Crystal, Symmetry, Theory, Electron DOS mass mde [m_0]
RbMgCl3, R3m, ML-r²SCAN+rVV10, 0.4
Ba4CaCr2O6S2, P-4m2, ML-r²SCAN, 3
C6H4HgN4Se2, C2/c, ML-r²SCAN+rVV10, 4
C₇H₁₉Cl₂N₃OPtS, Cc, ML-r²SCAN+rVV10, 9
La4KPu3O12, Cm, ML-r²SCAN, 10
Ag₂Al₂Te₃S, C2, ML-r²SCAN+rVV10, 0.17
K2TiS3, Cmcm, ML-r²SCAN+rVV10, 1.6
Sm2(HPO3)3, P63/m, ML-r²SCAN, 3